Output of a DFT surrogate for real and hypothetical materials (not simulated directly)

Crystal, Symmetry, Functional, Remark, Result
In0.8125Ga0.1875As/In0.8125Ga0.1875P on InP(001), -, ML-HSE06+SOC, this method failed a lab check, valence band offset of In0.8125Ga0.1875As with respect to In0.8125Ga0.1875P 0.46 eV
melt-quenched amorphous Ag0.26As0.38Se0.36, -, ML-r2SCAN+rVV10, a learned potential made the glass, gravimetric density 5.95 g/cm^3
Ga2AsP3O12, P63/m, ML-r2SCANh, -, ε(0) 8.1
"In0.1875Al0.8125As0.8125P0.1875/Ga0.5In0.5P heterojunction, (001) orientation, at the in-plane lattice constant of AlAs", -, ML-HSE06+SOC, this method failed a lab check, conduction band offset of In0.5Ga0.5P with respect to In0.1875Al0.8125As0.8125P0.1875 -0.01 eV
MnPO4·H2O, C2/c, ML-r2SCAN+U, -, electron band mass 4.8 m0
Y2N3, I-43d, ML-r2SCAN+rVV10, -, ΔHf -1.30 eV per atom
AlCd2AgTe4, I-42m, ML-r2SCAN+rVV10, -, "isotropic average of the lattice thermal conductivity tensor at 300 K without isotopic disorder (phonon Boltzmann equation, r2SCAN meta-GGA) 2.06 W/mK"
V2Nb3Y5C10(0 1 1), Fmmm, ML-r2SCAN+rVV10, -, work function 3.34 eV